Please note that all values here are machine-learned estimates of the indicated method's results, not actual calculations or measurements. Some random noise has been added.

The ML-HSE06 prediction for the binding energy of an interstitial Hf atom and vanadium at an interstitial site side by side in Si (Fd-3m) (remark: all defects neutral) is about 1.5 eV.
Within the ML-HSE06 approximation, the interstitial detachment energy (cost of moving the added interstitial far from the cluster, all species neutral) for the defect in Ge (Fd-3m) made by adding S at an interstitial site to a vacancy with four N on neighbouring lattice sites takes the value 2.30 eV.
Density functional theory with ML-HSE06 puts the interstitial trapping energy for a vacant site bordered by two Sb in substitutional positions in silicon with the Nb_i defect attached (remark: all defects neutral) at about 2.3 eV.
The ML-HSE06 functional places the pairing energy (isolated neutral defects minus neutral pair, positive if bound) for a complex of the Sb-on-Ge substitution and Br at a site normally held by Ge at nearest-neighbour separation in SiGe at 0.6 eV.
The value we adopt for the ML-HSE06 neutral complex binding energy of Cr on the Ge sublattice adjacent to a substitutional Co atom in Ge is 1.0 eV.
We consider a vacancy with four Sb on neighbouring lattice sites in Si (Fd-3m) with an extra Sc atom between lattice sites attached, for which the ML-HSE06 neutral-interstitial binding energy is about 1.3 eV.
With ML-HSE06, the neutral binding energy (referenced to the two isolated neutral defects, positive if pairing is favoured) for the 1NN complex of an empty Si lattice site with Nb on the Ge sublattice in SiGe (F-43m) is 2.67 eV.
